At the ML-DFT-r2SCAN level, a single In ↔ Se site swap in Al4In2Se9 (#9) (charge: 0) shows an energy required to interchange two atoms on nearby lattice sites of 3.8 eV.
At the ML-DFT-r2SCAN level, IrNi4Pd3 (#139) shows a predicted band gap of 0.0 eV.
At the ML-DFT-r2SCAN level, V_{N}⁰ in N7Si4Ta (#186) (N-rich) shows a formation energy E_f of 3.8 eV.
At the ML-r²SCAN+rVV10 level, the (31-1) face of K2Se3Th (#12) shows a γ_surf of 0.4 J/m².